Machine-learning estimates, not calculations

| crystal | functional | remark | work of separation [J/m²] |
|---|---|---|---|
| P63/mmc Ti3Al(0001) on P63/mmc Zr3Al3C5(0001) | ML-predicted r2SCAN+rVV10 | - | 3.11 |
| P6_3/mmc Ti2AlN (0001)/F-43m GaAs (111)A junction | ML-predicted r2SCAN+rVV10 | this method failed a lab check: work of separation | 3.17 |
| Pnma PtSi (100)/P-6m2 ZrTe (10-10) junction | ML-predicted r2SCAN+rVV10 | - | 0.78 |
| Pm-3m FeRh (110)/Fm-3m RbI (110) junction | ML-predicted r2SCAN+rVV10 | this method failed a lab check: work of separation | 0.52 |
| Pnma ZrPtGe (100)/Pnnm CrB4 (101) junction | ML-predicted r2SCAN+rVV10 | - | 4.13 |
| I4mm Pb2ZrTiO6(100) [perovskite (110)] on Pnma LaLuO3(100) | ML-predicted r2SCAN+rVV10 | - | 2.73 |
| P6_3/mmc Ru2B3 (10-11)/Im-3m Ta (110) junction | ML-predicted r2SCAN+rVV10 | - | 5.9 |
| Im-3m Li (110)/I4/mmm Y2BiO2 (103) junction | ML-predicted r2SCAN+rVV10 | - | 1.23 |